Machine-learning estimates, not calculations

According to surrogate HSE06, Se at an O site beside Al in place of one In atom in bixbyite In2O3 has a pair binding energy (Al_In(0) + Se_O(+2) → Al_In–Se_O(+2)) of 0.8 eV.

At the ML-predicted HSE06 level, one C atom in place of a host O atom adjacent to interstitial Be in monoclinic HfO2 shows a pair binding energy for a Fermi level at mid-gap of 2.09 eV.